Surrogate-model predictions

{"formula": "Mo (110) (Im-3m)/CuAl (11-2) (C2/m) interface", "xc": "ML-estimated r2SCAN+rVV10", "work of separation [J/m²]": 4.08}
{"formula": "AcH2 (110) (Fm-3m)/PdCoO2 (01-12) (R-3m) interface", "xc": "ML-estimated r2SCAN+rVV10", "work of separation [J/m²]": 2.16}